Estimates, from a fitted model

ML-estimated atomic volume Ω [Å^3]:
NaZr6H6N3O5: 10.8
Na$_{2}$Bi$_{0.75}$B$_{11.25}$S$_{8}$I$_{12}$O$_{17}$: 23
BiEr$_{3}$S$_{6}$: 23
Hg2Au: 21
Cs$_{5}$S$_{23}$V$_{21}$: 20
Na$_{0.467}$K$_{0.467}$Li$_{0.0607}$Sb$_{0.0053}$NbO$_{3}$ (P4mm): 12.9
Br$_{10}$HSSb: 32
BaCe$_{8}$O$_{23}$Se$_{2}$Si$_{6}$: 14.6
V2Zn3H4O10: 10.5
BaMnO$_{5}$Sm$_{2}$: 14.9
As$_{6}$CaH$_{12}$O$_{12}$Sn: 12.5
AlHoMg (P$\bar{6}$2m): 23
Ag$_{4}$Ba$_{2}$FH$_{6}$O$_{4}$: 13.4
Sr7Al3Ga2HN10: 15.0
FeNb$_{0.4}$Ta$_{0.6}$O$_{4}$: 11.2
WCoAs: 13.4
Ga$_{8}$Mn$_{4}$Y: 15.7
Eu$_{2}$O$_{5}$PdSr: 13.7
RbCoH$_{5}$C$_{2}$P$_{2}$O$_{6}$: 11.5
FeH$_{12}$C$_{4}$NO$_{4}$: 8.7
Ni$_{2.76}$Cd$_{0.24}$P: 11.6
PH$_{9}$C$_{4}$NClO$_{3}$: 9.9
NaGdV2H2TeO7: 14.1
Ce$_{10}$Er$_{9}$S$_{27}$: 23
Sb$_{2}$Te$_{2.76}$S$_{0.24}$ (R$\bar{3}$m): 31
K$_{3}$Se$_{4}$V: 31
As$_{2}$KS$_{8}$Ti: 24
V$_{2}$Co$_{3}$H$_{20}$C$_{12}$N$_{8}$O$_{2}$: 10.2
Cd$_{0.96}$In$_{0.04}$S: 25
Ta2F5: 12.9
B$_{4}$Eu$_{3}$LaO$_{12}$: 11.6
F$_{12}$In$_{2}$Mg: 13.5